Surrogate-model predictions

* WC (10-10) [P-6m2] on top of In6WO12 (11-20) [R-3]: ML-predicted r2SCAN+rVV10 (remark: this method failed a lab check: work of separation) work of separation 1.4 J/m²
* Y2BiO2 (001) [I4/mmm] on top of MgSiAs2 (001) [I-42d]: ML-predicted r2SCAN+rVV10 (remark: this method failed a lab check: work of separation) work of separation 2.26 J/m²
* Sb (0001)/SnO2 (100) (rutile type): ML-predicted r2SCAN+rVV10 (remark: this method failed a lab check: a work of adhesion's change between two substrates) work of separation 0.46 J/m²
* Zr5Si3 (10-10) [P63/mcm] on top of Pd (111) [Fm-3m]: ML-predicted r2SCAN+rVV10 work of separation 4.93 J/m²